Estimates for ideal, clean interfaces

| Crystal | Theory | Remark | Work of separation [J/m²] |
|---|---|---|---|
| P63/mmc V2AlC(0001) on I4/mcm Mo5Si3(100) | surrogate r2SCAN+rVV10 | - | 5.1 |
| Ca(111)/V-terminated aluminium diboride-structured VB2(0001) | surrogate r2SCAN+rVV10 | this method has passed no lab check, and failed one on pairs that react | 2.1 |
| Pd(001)/ζ-Fe2N-structured Mo2C(111) | surrogate r2SCAN+rVV10 | this method has passed no lab check, and failed one on pairs that react | 4 |
| cubic MgRh2O4(100) covered by monoclinic Ga2O3(100) | surrogate r2SCAN+rVV10 | - | 1.5 |
| Pm-3m SrMg(111) on Fm-3m LaSe(100) | surrogate r2SCAN+rVV10 | - | 0.9 |
| tetragonal Ta2Ni(110) covered by tetragonal TiAlN2(110) [rock salt (100)] | surrogate r2SCAN+rVV10 | - | 3.1 |
| I-43d Y2C3(110) on Pnma SrRuO3(100) | surrogate r2SCAN+rVV10 | - | 3.3 |
| Pnma SrHfO3(001) on P4/nmm BiOF(001) | surrogate r2SCAN+rVV10 | - | 1.2 |
| Sr(111)/scheelite-structured CaWO4(112) | surrogate r2SCAN+rVV10 | this method failed a lab check: a work of adhesion's change between two substrates | 0.9 |
| cubic La2Hf2O7(110) covered by C15 ZrW2(110) | surrogate r2SCAN+rVV10 | this method failed a lab check: work of separation | 1.6 |
| rock-salt InTe(111) covered by cubic TiIr3(110) | surrogate r2SCAN+rVV10 | - | 2.7 |
| tetragonal InGaSb2(100) [zincblende (110)] covered by rhombohedral AgInO2(01-12) | surrogate r2SCAN+rVV10 | - | 0.6 |